# Neural-network predictions

Task: estimate the ML-r2SCAN+U+rVV10 result for cubic cesium silver iron bromide (Cs₂AgFeBr₆) (Fm-3m).
Answer: hole mass 0.55 m_e

Q: What does ML-DFT (r2SCAN) give for hexagonal ordered Zr₁.₅Ti₁.₅N₄ (P-62c) (remark: without LO-TO splitting)?
A: The top optical phonon is 759 cm⁻¹.

Q: What does ML-r2SCAN+rVV10 on a learned potential's paths give for Rb migration by the vacancy mechanism in CsRbBi2 (P21/c) (charge: 3, path: the easiest)?
A: The migration barrier is 0.45 eV.

Task: estimate the ML-DFT (r2SCAN) result for Si₀.₇₁Sr₀.₁₆Al₀.₁₃OxNy glass (N/(N+O) = 0.18) (remark: a learned potential made the glass).
Answer: estimated gap with tail states 3.71 eV

Q: What does ML-DFT-PBEsol give for the (001) surface plane of tetragonal hafnium copper nitride (Hf₂CuN₂) (I4/mmm)?
A: The work function is 4.20 eV.

Q: What does ML-DFT (r2SCAN) give for rhombohedral intermetallic Pd₃Cu (R-3m)?
A: The energy of formation is -0.03 eV per atom.

Task: estimate the ML-r2SCAN with hybrid band edges result for GaN covered by amorphous Ti₀.₉Bi₀.₁O₁.₆₇N₀.₁₉ (remark: a learned potential made the glass; this method failed a lab check).
Answer: electron barrier 0.41 eV

Task: estimate the ML-r2SCAN+U result for monoclinic nickel platinum oxide (Ni₂Pt₃O₈) (C2/m) (for T = 300 K).
Answer: isotopically pure lattice thermal conductivity 29.0 W/(m K)